Estimated by a model fitted to DFT

1. β-Co(110)/CuAu-I-type MnPt(110) interface: estimated r²SCAN+rVV10 work of separation W_sep 4 J m⁻²
2. tetragonal TiAl(001)/hexagonal Tc(10-11) interface: estimated r²SCAN+rVV10 work of separation W_sep 5.54 J m⁻²
3. P63/mmc Zr(0001) on I4/mmm NbGa3(001): estimated r²SCAN+rVV10 work of separation W_sep 3.83 J m⁻²
4. hexagonal HfB2(0001)/cubic Si(100) interface: estimated r²SCAN+rVV10 (remark: this method failed a lab check: work of separation) work of separation W_sep 4 J m⁻²
5. orthorhombic Pd3B(010)/orthorhombic V6Si5(010) interface: estimated r²SCAN+rVV10 work of separation W_sep 3.7 J m⁻²
6. orthorhombic CaB2O4(001)/rhombohedral RbErS2(10-14) interface: estimated r²SCAN+rVV10 work of separation W_sep 0.51 J m⁻²
7. Pnma NaMgF3(101) on Fm-3m AgCl(100): estimated r²SCAN+rVV10 work of separation W_sep 0.72 J m⁻²
8. orthorhombic SrSn(001)/cubic HfN(100) interface: estimated r²SCAN+rVV10 work of separation W_sep 1.13 J m⁻²
9. tetragonal TaMoN(001)/wurtzite-stannite Cu2MgSiS4(010) interface: estimated r²SCAN+rVV10 (remark: this method failed a lab check: work of separation) work of separation W_sep 0.91 J m⁻²
10. tetragonal Ti4O5(100)/tetragonal Nb4N5(100) interface: estimated r²SCAN+rVV10 work of separation W_sep 4.09 J m⁻²
11. Pm-3m CuAu3(110) on I-4 ZnIn2Se4(100): estimated r²SCAN+rVV10 (remark: this method failed a lab check: work of separation) work of separation W_sep 1.08 J m⁻²
12. Pm-3m Cu3Au(100) on Fddd TiGe2(010): estimated r²SCAN+rVV10 work of separation W_sep 2.9 J m⁻²
13. hcp Er(10-11)/TiO2(110) (P42/mnm) interface: estimated r²SCAN+rVV10 (remark: this method failed a lab check: work of separation) work of separation W_sep 3.41 J m⁻²
14. hexagonal SrIn2P2(0001)/orthorhombic Ag2O3(110) interface: estimated r²SCAN+rVV10 work of separation W_sep 3.34 J m⁻²
15. P63/mmc Sr(10-11) on Pmmn CuTe(001): estimated r²SCAN+rVV10 work of separation W_sep 1.58 J m⁻²
16. Pm-3m VIr3(111) on I-4 InPS4(100): estimated r²SCAN+rVV10 (remark: this method failed a lab check: work of separation) work of separation W_sep 2.07 J m⁻²
17. rhombohedral NaYS2(0001)/cubic Rb2SnCl6(111) interface: estimated r²SCAN+rVV10 work of separation W_sep 0.37 J m⁻²
18. bcc Cr(111)/tetragonal NbAs(001) interface: estimated r²SCAN+rVV10 work of separation W_sep 4.34 J m⁻²
19. hexagonal HfB2(11-20)/3C-Ag(100) interface: estimated r²SCAN+rVV10 work of separation W_sep 2.8 J m⁻²
20. P42/mnm IrO2(100) on R-3m NaHoS2(10-14): estimated r²SCAN+rVV10 (remark: this method failed a lab check: work of separation) work of separation W_sep 1.21 J m⁻²
21. B32 LiGa(100)/L12 PaIr3(110) interface: estimated r²SCAN+rVV10 work of separation W_sep 3.75 J m⁻²
22. tetragonal Zr2Si(001)/body-centered cubic Na(100) interface: estimated r²SCAN+rVV10 work of separation W_sep 1.11 J m⁻²
23. I4/mmm HfH2(101) on Pm-3m ScAl3(110): estimated r²SCAN+rVV10 work of separation W_sep 2.09 J m⁻²
24. Fm-3m Cu(100) on Pm-3m KHgF3(100): estimated r²SCAN+rVV10 (remark: this method failed a lab check: work of separation) work of separation W_sep 2.35 J m⁻²
25. Pnma AlO2H(100) on I4/mcm KInTe2(110): estimated r²SCAN+rVV10 work of separation W_sep 0.36 J m⁻²
26. orthorhombic NiSi(111)/half-Heusler YNiSb(110) interface: estimated r²SCAN+rVV10 (remark: this method failed a lab check: work of separation) work of separation W_sep 2.69 J m⁻²
27. cubic La(110)/zircon-type HfSiO4(100) interface: estimated r²SCAN+rVV10 (remark: this method failed a lab check: work of separation) work of separation W_sep 1.16 J m⁻²
28. I4/mcm Ir3Si(001) on Fm-3m Pb(111): estimated r²SCAN+rVV10 work of separation W_sep 3.02 J m⁻²
29. hexagonal AuSn(10-10)/trigonal BaMg2P2(10-11) interface: estimated r²SCAN+rVV10 (remark: this method failed a lab check: work of separation) work of separation W_sep 0.87 J m⁻²
30. tetragonal Nb5Si3(100)/pyrochlore Bi2Ru2O7(100) interface: estimated r²SCAN+rVV10 work of separation W_sep 3.46 J m⁻²
31. Fm-3m Pt(100) on Immm Nb3B4(101): estimated r²SCAN+rVV10 work of separation W_sep 5.79 J m⁻²
32. tetragonal Pt2Si(112)/CsCl-type VTc(111) interface: estimated r²SCAN+rVV10 work of separation W_sep 4.25 J m⁻²